Estimated by a model fitted to DFT

crystal & functional & remark & work of separation [J/m^2] \\
\hline
manganese dioxide (110) on a titanium dioxide (110) [P4_2/mnm] substrate & ML-estimated r2SCAN+rVV10 & - & 2.6 \\
R-3 ZnPtF6(01-12) on Pnma NaMgF3(001) & ML-estimated r2SCAN+rVV10 & - & 1 \\
cubic carbon(110) on a MgBe2N2(0001) substrate & ML-estimated r2SCAN+rVV10 & - & 0.7 \\
scandium monosulfide (100) on a hafnium nitride (100) substrate & ML-estimated r2SCAN+rVV10 & - & 0.9 \\
yttrium phosphide (100) on a trigonal lanthanum oxide (0001) substrate & ML-estimated r2SCAN+rVV10 & this method failed a lab check: work of separation & 1 \\
nickel monosilicide (111) on an yttrium dihydride (111) substrate & ML-estimated r2SCAN+rVV10 & - & 2.5 \\
scandium trialuminide (111) on an Ag3Sn(100) substrate & ML-estimated r2SCAN+rVV10 & - & 2.2 \\
tin dioxide (100) on a rubidium azide (100) substrate & ML-estimated r2SCAN+rVV10 & - & 0.4 \\